We used a machine-learned model to estimate what the named method would give for every value below; these are not calculations or measurements. Some random noise has been added.

According to ML-r²SCAN+rVV10, the relaxed film-substrate work of separation for a film of Cu(111) on Ti-terminated TiB₂(0001) with 2.8 atoms of B per square nanometre at the interface (remark: this method has passed no lab check, and failed one on pairs that react) equals 4.5 J m-2.
The ML-r²SCAN+rVV10 functional places the work of separation for Al₃Sc(111) in contact with MgF₂(110) across an interface containing 6.7e14 atoms/cm² of N (remark: this method failed a lab check: a work of adhesion's change between two substrates) at about 0.9 J m-2.
What does ML-DFT-HSE06 give for the Eb (neutral pair from neutral constituents, positive = bound) of Cl on O's site next to interstitial C in alpha-quartz GeO2 (P3121)? about 1.2 eV.
With the ML-DFT-r2SCAN functional, the best-site segregation energy (interface minus semiconductor interior) for Sn substituting for Ge at the interface of Ge(001) with an overlayer of Mg (remark: an idealized interface) works out to -0.4 eV.
When substitutional Pt adjacent to substitutional Re in elemental silicon is treated with ML-DFT-HSE06, the binding energy (positive if they attract) (between neutral defects) is 0.10 eV.
The ML-r²SCAN+rVV10 prediction for the work of separation of W(110) deposited over 4.2 atoms of Zr per square nanometre on rock salt-structured TaN(001) (remark: this method has passed no lab check, and failed one on pairs that react) is about 2.4 J m-2.
The work of separation (relaxed, with the impurity staying on whichever surface gives the lower energy) for the interface between Re(0001) and La₂SiO₅(-101) containing 4.1 Mg atoms per square nanometre (remark: not checked against measurements), according to ML-DFT-r2SCAN, is 0.89 J m-2.
The entry for the a-Ta₀.₆Si₀.₄O₂.₃/Si(001) heterointerface hosting a substitutional Mg atom (remark: an idealized interface; a learned potential made the glass) records the ML-DFT-r2SCAN segregation energy (final minus initial energy as the dopant leaves the semiconductor interior for the best interface site) as about -1.5 eV.
System: B on Al's site next to interstitial Pd in wurtzite AlN (P63mc); functional: ML-DFT-HSE06; binding energy Eb (positive if bound) for neutral defects: 2.68 eV.
[ML-DFT-r2SCAN] The best-site segregation energy for the W interstitial at the boundary between Si(111) and a film of MoNi₄ (remark: an idealized interface) is about -3.3 eV.
At the ML-DFT-HSE06 level, the binding energy of the complex (neutral defects, positive = bound) for a complex of a substitutional vanadium impurity at the Ge site and a substitutional Bi impurity at the Si site in zincblende Si0.5Ge0.5 (chemically ordered alloy) is about 0.7 eV.
The Eb (neutral pair from neutral constituents, positive means attraction) that ML-DFT-HSE06 assigns to Sr incorporated on the Ge sublattice adjacent to the Sc interstitial (Sr_Ge–Sc_i) in zinc-blende SiGe (ordered mixed crystal) is 3.05 eV.
